Rough figures, taken from calculations and perturbed at random

InGaZnO4 (P2/m), complex of nitrogen at an oxygen site and a vacancy on the indium site, an ordered alloy by approximate HSE06 (remark: N_O–v_In(+2) may not be converged) -> transition level above valence band (+2/+1) 2.31 eV
bulk hexagonal BN, 1NN complex of a single Mg atom replacing B with one Be atom in place of a host B atom by approximate HSE06 (remark: Be_B–Mg_B(+2) can rearrange into a lower defect) -> binding energy (positive if they attract) (Be_B(0) + Mg_B(+1) + h⁺ → Be_B–Mg_B(+2)) 0.79 eV
zinc-blende GaAs (F-43m), complex of one Si atom in place of a host As atom and substitutional Te on the As site at nearest-neighbour separation by approximate HSE06 -> binding energy for all-neutral constituents 1.47 eV
theta-Al2O3, nearest-neighbor pair of an O vacancy and a Hf_Al substitution by approximate HSE06 (remark: Hf_Al–v_O(+3) has rearranged away from the named sites) -> binding energy of the pair in charge state +3 -0.33 eV
2H-WSe2 (P63/mmc), phosphorus replacing a selenium atom paired with a V_W vacancy by approximate HSE06 (remark: P_Se–v_W(0) can rearrange into a lower defect; P_Se–v_W can rearrange into a lower defect) -> energy lowering upon pairing, P_Se(0) + v_W(0) → P_Se–v_W(0) 1.22 eV
wurtzite GaN, complex of the Mg-on-Ga substitution and Li occupying one Ga site at nearest-neighbour separation by approximate HSE06 (remark: the host may rearrange around Li_Ga–Mg_Ga(+1); the host may rearrange around Li_Ga–Mg_Ga(0)) -> position of the +1/0 level above the VBM -0.39 eV
germanium, H at an interstitial site and the C_Ge substitutional defect side by side by approximate HSE06 -> complex binding energy for total charge -1 1.36 eV
rock-salt MgO, nearest-neighbour pair of substitutional B on the Mg site and Na at a site normally held by Mg by approximate HSE06 -> binding energy associated with B_Mg(+1) + Na_Mg(0) → B_Mg–Na_Mg(+1) 1.01 eV
SiC (P63mc), O on the C site paired with a C vacancy [0], 4H by approximate r2SCAN -> activation energy for migration (within the (0 0 1) plane) 3.63 eV
sphalerite-type CdTe, Cl_Te-V_Cd complex by approximate HSE06 -> binding energy with the Fermi level at the valence band's top 0.42 eV
hexagonal La2O3, vacant O site beside an O vacancy by approximate HSE06 -> binding energy of the pair in charge state +3 -0.09 eV
ZnTe (F-43m), He migration by the interstitial mechanism, zinc-blende, charge 0 by approximate HSE06 -> activation energy for migration (in all three dimensions) 0.47 eV
zircon, ZrSiO4, 1NN complex of the Y_Zr substitutional defect with La on the Zr sublattice by approximate HSE06 -> binding energy (positive if they attract) (Fermi level at mid-gap) 0.07 eV
Hf0.5Zr0.5O2 in hafnia's polar orthorhombic form, with Hf and Zr in alternate (001) planes, Al substituting for Zr next to Ti substituting for Hf by approximate HSE06 (remark: the host may rearrange around Al_Zr–Ti_Hf(+2); the host may rearrange around Al_Zr(+1)) -> complex binding energy for total charge +2 0.12 eV
silicon, N interstitial in the first coordination shell of Bi occupying one Si site by approximate HSE06 -> +2/+1 charge-state transition energy above the VBM 0.22 eV
monoclinic HfO2, N on O's site next to Sc on Hf's site by approximate HSE06 -> +2/+1 thermodynamic level (from VBM) 1.06 eV
SiGe, ordered as zinc blende (the real alloy is random), H at an interstitial site adjacent to substitutional P on the Si site by approximate HSE06 (remark: P_Si(+1) can rearrange into a lower defect) -> binding energy for all-neutral constituents 1.65 eV
β-Ga2O3, N substituting for O adjacent to In occupying one Ga site by approximate HSE06 (remark: In_Ga–N_O(+4) can rearrange into a lower defect; In_Ga–N_O(+4) has rearranged away from the named sites; In_Ga–N_O(+4) may not be converged; the host may rearrange around In_Ga–N_O(+4)) -> binding energy of the pair in charge state +4 -1.64 eV
bixbyite In2O3, Ga on In's site next to Sn on In's site by approximate HSE06 -> binding energy (positive if they attract) (Ga_In(0) + Sn_In(+1) → Ga_In–Sn_In(+1)) -0.47 eV
wurtzite ZnO, Al on Zn's site next to Cl on O's site by approximate HSE06 -> pair binding energy at total charge +2 -0.91 eV
HfSiO4 (I41/amd), La on Hf's site next to interstitial H by approximate HSE06 -> binding energy (attraction positive) for La_Hf(0) + H_i(+1) → La_Hf–H_i(+1) -0.04 eV
Ir (Fm-3m), Au migration by the vacancy mechanism, fcc, on Ir's site, paired with a vacancy of Ir by approximate r2SCAN -> migration energy (in all three dimensions) 3.19 eV
bixbyite Y2O3, Ca on Y's site next to Si on Y's site by approximate HSE06 -> complex binding energy, Ca_Y(-1) + Si_Y(-1) → Ca_Y–Si_Y(-2) 0.12 eV
β-Si3N4, nearest-neighbour configuration of the O-on-N substitution and Si substituting for N by approximate HSE06 -> location of ε(0/-1) above the valence band edge 3.93 eV